A machine-learned model estimated all of the following values to approximate the stated functional; they are not calculations or measurements. Some random noise has been added.

We report the estimated r2SCAN meta-GGA segregation energy per dopant atom for an interstitial Sc atom at an interface site in the Zr/Ge(100) stack (remark: an idealized interface) as -3.52 eV.
Note that the estimated r2SCAN meta-GGA interfacial segregation energy for a substitutional Se atom placed at the Hf2Au-on-Si(110) interface (remark: an idealized interface) is -2.38 eV.
Evaluating the complex binding energy (positive if bound) for neutral defects for the Nb–Ti complex (Nb_i–Ti_i) in monoclinic ZrO2 (P21/c) with estimated HSE06 hybrid DFT gives -0.1 eV.
With the estimated HSE06 hybrid DFT functional, the binding energy (positive if they attract) (between neutral defects) for the Fe-Zr pair (Fe<sub>Si</sub>–Zr<sub>i</sub>) in silicon works out to about 2.4 eV.
Here the relaxed film-substrate work of separation for an interface holding an amount of O equivalent to 0.70 ML between Ir(001) and Li2SiO3(100) (remark: not checked against measurements) is given by estimated r2SCAN meta-GGA as 0.16 J/m².
For the copper-oxygen pair (Cuᵢ–O_{As}) in zinc-blende gallium(III) arsenide (F4̄3m, cubic), the binding energy Eb (positive means attraction) for neutral pair from neutral constituents at the estimated HSE06 hybrid DFT level of theory is 0.2 eV.
Estimated HSE06 hybrid DFT puts the interstitial trapping energy (energy before capture minus energy after, neutral charge states throughout) for Fe at an interstitial site added to the vacancy-centred Ga4V cluster in Si at 1.7 eV.
Modelling Y5Ge3 (Mn5Si3 type) on Si(111) with a single Mn interstitial at the interface (remark: an idealized interface) with estimated r2SCAN meta-GGA, one finds that the dopant segregation energy is -1.9 eV.
According to estimated HSE06 hybrid DFT, the binding energy (positive if they attract) (between neutral defects) for the titanium–nickel complex (Ti(W)–Ni(i)) in tungstenite (tungsten disulphide) (P63/mmc) equals 1.80 eV.
With the estimated HSE06 hybrid DFT functional, the Eb for neutral pair from neutral constituents (positive = bound) for the Au_La-Hf_Al complex in rhombohedral lanthanum aluminate (R-3c) works out to 4.19 eV.
The value we adopt for the estimated HSE06 hybrid DFT binding energy (positive if they attract) (between neutral defects) of a nearest-neighbor V_{W}–Mnᵢ pair in 2H-tungsten(IV) selenide is about 4.0 eV.
With exchange and correlation described by estimated HSE06 hybrid DFT, the E$_b$ for neutral defects (positive means attraction) for Ba on Ti's site next to interstitial Au in tetragonal SrTiO3 (I4/mcm) is 1.5 eV.
